Machine-learning estimates, not calculations

I4/mmm In (110) with a Pnma Ni₂Si (100) overlayer | estimated r²SCAN+rVV10 | interface separation energy: 2.55 J/m2
Pm-3m YbHg(111) on P-3m1 HfTe2(0001) | estimated r²SCAN+rVV10 | interface separation energy: 1.16 J/m2
P4/nmm LaCuOS(102) on F-43m ZnSe(100) | estimated r²SCAN+rVV10 | interface separation energy: 0.87 J/m2
P-62m Pd2Ge(11-21) on I4/mmm In(101) | estimated r²SCAN+rVV10 | interface separation energy: 1.84 J/m2
P6/mmm YGa₂ (112̄0) with a P6₂22 TaGe₂ (0001) overlayer | estimated r²SCAN+rVV10 | interface separation energy: 2.84 J/m2
Fd3̄m Ge (110) with a F4̄3m ScPtSb (110) overlayer | estimated r²SCAN+rVV10 | interface separation energy: 1.79 J/m2
P6/mmm YSi2(11-20) on Fm-3m SnTe(111) | estimated r²SCAN+rVV10 (remark: this method failed a lab check: work of separation) | interface separation energy: 0.6 J/m2
rutile-type SiO₂ (100)–Ga (010) interface | estimated r²SCAN+rVV10 (remark: this method failed a lab check: a work of adhesion's change between two substrates) | work of interfacial separation per unit area: 0.24 J/m2